Neural-network predictions for real and hypothetical materials (not first-principles results).

Formula & Space group & Functional & Predicted band gap [eV] \\
\hline
BaSc2MnAsAuS6 & Pmc21, #26 & ML-r2SCAN & 0.60 \\